Estimates, from a fitted model

Columns: ML-estimated band-gap energy [electronvolts]; ML-estimated thermal conductivity [W/(m K)]; ML-estimated formation enthalpy [eV/atom]; ML-estimated Young's modulus [GPa]; ML-estimated volume per atom [Å^3]
TiSe0.7S2.3: 0.87 2.55 -1.2 63 19.0
In1.5Ga0.5CuS3.5: 1.63 1.97 -0.69 70 21
InNa(CrO4)2: 2.29 3.23 -1.8 54 14.3
Na3RbTb2CuS7: 1.93 1.12 -1.5 55 23
Ga0.03PFe1.97O5: 1.38 5.3 -2.1 160 11.2
Ba0.1Pb0.9F2: 5.54 0.84 -2.5 56 17.4
BaSi2S5: 4.23 1.50 -1.4 42 25
TbAs0.97V0.03O4: 5.13 8.3 -2.7 150 13.4